Crystal, Symmetry, System, Theory, Result
(001) monoclinic Ti3W9P4 surface, "Pm, monoclinic", -, ML-r2SCAN meta-GGA, adsorption energy of OH calculated with the r²SCAN functional -1.82 eV
(103) tetragonal LaRuRh2B surface, "P4/mmm, tetragonal", -, an ML model of the study of adsorption in HSE06+D4 (starting from r²SCAN's structures), adsorption energy ΔE_H calculated with HSE06+D4 -1.21 eV
(01-12) trigonal HoHf12Al4Fe2Ru15 surface, "P3m1, trigonal", -, ML-RPBE, RPBE adsorption energy of N -1.54 eV
(310) cubic Ta3Al2Zr surface, "P4132, cubic", -, an ML model of the study of adsorption in HSE06 (starting from r²SCAN's structures), N adsorption energy (HSE06) -2.68 eV
Y2Rh3Ge, R-3m, (10-14) surface, ML-RPBE, RPBE adsorption energy of S -2.47 eV
(310) tetragonal SmNi3Ge3 surface, "I4/mmm, tetragonal", -, an ML model of the study of adsorption in HSE06+D4 (starting from r²SCAN's structures), energy of adsorption of CO from the D4-corrected HSE06 hybrid functional -1.80 eV
V4GeAsN2, P-6m2, (11-20) surface, "ML-BEEF-vdW, on RPBE's structures", BEEF-vdW oxygen adsorption energy E_ads -1.36 eV
BaPtSi, P213, (110) surface, ML-RPBE, RPBE adsorption energy of H -0.37 eV